* Li3 Na3 Sb2 (#221): ML-r²SCAN theoretical density 3.2 g/cm^3
* Ni1 Sb1 Tb1 (#109): ML-r²SCAN theoretical density 8.8 g/cm^3